Values estimated by a neural network for possibly hypothetical materials (not simulated directly):

Task: estimate the ML-r2SCAN meta-GGA result for Cs4B9S9 in P-1.
Answer: electron effective mass 2.1 m_e

Q: What does ML-r2SCAN meta-GGA give for Y3Zn4Sn4 in Immm?
A: The plasma frequency is 3.5 eV.

Task: estimate the ML-r²SCAN+rVV10 result for Tl(0001) on MoN(10−11) (δ-MoN structure) (remark: this method failed a lab check).
Answer: work of separation 1.6 J/m²

Q: What does ML-r²SCAN+rVV10 give for amorphous Hf61Y28Zr11 oxide (remark: a learned potential made the glass)?
A: The density is 7.9 g/cm³.

Q: What does ML-r²SCAN+rVV10 give for P6/mmm VB2(10-11) on C2/m Hf2Te(001) (remark: this method failed a lab check)?
A: The work of separation is 1.8 J/m².

Task: estimate the ML-r2SCAN meta-GGA result for the (112) surface of Pt3Au3Al2 in Pmmm.
Answer: adsorption energy of CO by r2SCAN -1.5 eV

Q: What does ML-r²SCAN with HSE06 band edges give for a Rh-on-O substitution (Rh_O) in SrMoO4 in I4_1/a (remark: further charges may be stable)?
A: The transition level above valence band (0/-1) is 3.7 eV.

Q: What does ML-r²SCAN+rVV10 give for V (110) with a Hf5Te4 (110) overlayer (remark: this method failed a lab check)?
A: The work of separation is 2.4 J/m².